- Co (P6$_{3}$/mmc), dilute Ru impurity: ML-r2SCAN ΔH$_{sol}$ (elemental solute reference) 0.67 eV
- SrAsS$_{3}$ (P2$_{1}$/c): ML-HSE06 ε$_{∞}$ 4.77
- Au(111) on SnO2(100) (rutile structure): ML-r²SCAN+rVV10 with HSE06 band edges E$_{c}$ − E$_{F}$ at the interface -0.34 eV
- HfNb$_{3}$C$_{4}$ (Cmmm): ML-r2SCAN modulus of rigidity 212 GPa
- I4$_{1}$md NbAs(001) contact to Fm$\bar{3}$m SnF$_{3}$(100): ML-r²SCAN+rVV10 with HSE06 band edges (remark: this method failed a lab check) E$_{c}$ − E$_{F}$ at the interface 1.08 eV
- CsK$_{2}$BP$_{2}$ (C2/c): ML-r2SCAN high-frequency dielectric constant ε$_{∞}$ (r2SCAN) 4.06
- 1L arsenene/Tl(0001): ML-r²SCAN+rVV10 work of separation without relaxation 0.48 J/m2
- ordered MgIn$_{0.5}$Al$_{0.5}$ (Pmma), (011) surface plane: ML-r2SCAN surface energy 0.68 J/m2